Task: estimate the ML-r2SCAN result for a neutral missing aluminum atom in Cr5Al2Si (space group I4/mcm, tetragonal) (Al-rich).
Answer: total magnetic moment change ΔM 0.10 μB

Task: estimate the ML-r²SCAN+rVV10 result for BaSrCaAs2 (space group P21/m) (at 300 K).
Answer: 4ph percentage of the scattering rate of heat-carrying modes 8.4

Q: What does ML-r²SCAN+U give for RbMnZn3NiF13 (space group P-1, triclinic)?
A: The band-gap shift per unit pressure is -1 meV/GPa.

Q: What does ML-r²SCAN+rVV10 give for glassy 93.6ZnO·3.7Ga2O3·2.7Ta2O5 (remark: a learned potential made the glass)?
A: The average cation coordination number is 4.21.

Task: estimate the ML-r²SCAN+U+rVV10 result for Pu3Ti6Po2Cl23 (space group P-31c).
Answer: F_vib(200 K) 2.4 meV per atom

Q: What does ML-r²SCAN shifted to the HSE06 gap give for Ca4TiO6 (space group R-3c, rhombohedral)?
A: The long-wavelength birefringence is 0.0231.

Q: What does ML-r2SCAN give for WMnPt2 (space group P4/mmm)?
A: The T_Debye is 366 K.

Q: What does ML-r²SCAN+rVV10 give for BaCaGeSb2 (space group Cmc21, orthorhombic)?
A: The K is 33 GPa.

Q: What does ML-HSE06 give for Mg on Se's site in BaAgScSe3 (space group P21/m) (remark: further charges may be stable)?
A: The (0/−1) thermodynamic transition level below the conduction band edge is 0.10 eV.

Q: What does ML-r²SCAN+rVV10 shifted to the HSE06 gap give for Pb(HF2)F4 (space group P1, triclinic)?
A: The linear absorption coefficient (direct transitions, 589 nm) is 0.0 per μm.

Task: estimate the ML-r²SCAN+rVV10 shifted to the HSE06 gap result for Ba4RaS5 (space group R-3m).
Answer: photon energy hν at the 10 per micron onset of direct absorption 3.62 eV

Task: estimate the ML-r2SCAN result for WPd6Pt2 (space group C2/m, monoclinic).
Answer: ρ 15.0 g/cc